Learned estimates of DFT results for known or invented materials (not simulated directly):

ML-DFT (r2SCAN) run on α-stannous tungstate finished: high-frequency dielectric constant ε_∞ (r2SCAN) = 6.47
ML-DFT (r2SCAN) run on CuInO3 [R3m] (remark: without LO-TO splitting) finished: top zone-centre optical mode = 654 cm⁻¹
ML-r2SCAN+rVV10 run on Fm-3m ErAs (100) on Fm-3m Li2O (111) (remark: this method failed a lab check) finished: work of separation (WoS) = 0.56 J m-2
an ML model of a dielectric-dependent hybrid+SOC run on SrSnO3/SrSnO3, strained to LaAl0.5Y0.5O3 (001) (remark: this method failed a lab check) finished: conduction band offset ΔE_c (positive if lower in the first layer) = -0.03 eV
ML-r2SCAN+rVV10 run on V4Mo10P7S14 [P321] finished: G = 42.2 GPa
ML-hybrid DFT (HSE06) run on AlGeS2(101) slab [Pnma], from the bulk band edges finished: ionization energy = 5.62 eV
ML-DFT (r2SCAN) run on amorphous silicon titanium oxide (Si0.61Ti0.39O2) (remark: a learned potential made the glass) finished: formation energy = -2.95 eV per atom
an ML model of the study of adsorption in HSE06+D4 (starting from r2SCAN's structures) run on CrCoGe7F(100) slab [I4mm] finished: ΔE_ads(CO) at the HSE06-D4 level = -1.28 eV